Task: estimate the ML-r²SCAN+U result for V4La3Sr2SbO18 [No. 12].
Answer: calculated density 4.9 g/cm³